{"formula": "TbErAg2Se4", "sg": "Cmm2", "case": "Mg on Tb's site, in the growth that favours it most", "xc": "ML-r2SCAN with HSE06 band edges", "remark": "further charges may be stable", "formation energy with the Fermi level at midgap [eV]": -0.15}
{"formula": "Al4Si3C9N20", "sg": "P21/c", "xc": "ML-DFT-r2SCAN", "high-frequency dielectric constant": 3.34}
{"formula": "RbTe3O6F", "sg": "Pmmm", "xc": "ML-DFT-HSE06", "high-frequency dielectric constant": 3.52}
{"formula": "MoCr5Sc4O24", "sg": "Cmm2", "xc": "ML-r2SCAN+rVV10", "estimated electronic band gap [eV]": 2.19}
{"formula": "IrY3O6", "sg": "R-3", "case": "nitrogen-on-oxygen substitution (NO)", "xc": "ML-DFT-HSE06", "remark": "further charges may be stable", "(-/0) defect level above the top of the valence band [eV]": 0.87}
{"formula": "RbZnAg2Te4", "sg": "I4mm", "case": "(110) surface", "xc": "ML-DFT-r2SCAN", "surface formation energy [J m-2]": 0.23}
{"formula": "MnFeTi2O6", "sg": "P1", "xc": "ML-DFT-HSE06", "high-frequency dielectric constant": 5.16}
{"formula": "melt-quenched amorphous (Ta2O5)0.509(Al2O3)0.309(SiO2)0.091(MgO)0.091", "xc": "ML-DFT-r2SCAN", "remark": "a learned potential made the glass", "static dielectric constant ε0": 12.8}
{"formula": "Cs2FeTiS4", "sg": "Fddd", "case": "neutral S vacancy, S-rich", "xc": "ML-r2SCAN+rVV10", "E_form [eV]": 3.85}
{"formula": "amorphous As49Sc36Sr9Al6 oxide", "xc": "an ML model of a learned potential", "ρ_mass [g/cm³]": 3.84}
{"formula": "melt-quenched amorphous Sb10Te73Se17", "xc": "ML-r2SCAN with HSE06's shift", "remark": "a learned potential made the glass; this method failed a lab check", "estimated Tauc band gap [eV]": 0.55}
{"formula": "amorphous Si41Ta26Al26Y7 oxide", "xc": "ML-DFT-r2SCAN", "remark": "a learned potential made the glass", "estimated energy gap including band tails [eV]": 3.90}
{"formula": "PbGe0.75Hf0.25O3/LaLu0.25Al0.75O3 heterojunction, strained to SrGeO3 (001)", "xc": "an ML model of a dielectric-dependent hybrid+SOC", "remark": "this method failed a lab check", "CBO (LaAl0.75Lu0.25O3 − PbHf0.25Ge0.75O3) [eV]": 2.28}
{"formula": "V4Sr3Ge16N28", "sg": "P-43m", "xc": "ML-DFT-r2SCAN", "shear modulus G [GPa]": 75}
{"formula": "CdTl2F8", "sg": "C2/m", "xc": "ML-DFT-HSE06", "high-frequency dielectric constant": 2.70}
{"formula": "Sr3As4", "sg": "Fdd2", "case": "silicon-on-arsenic substitution (SiAs)", "xc": "ML-DFT-HSE06", "remark": "further charges may be stable", "(-/0) defect level above the top of the valence band [eV]": 0.66}